Compound, Space group, Theory, CIE L*
LaFe4Ca2, "P4_2/mnm, #136", ML-r2SCAN meta-GGA, 77.3
La2Au4FGe3, "P-4m2, #115", ML-r2SCAN meta-GGA, 77.2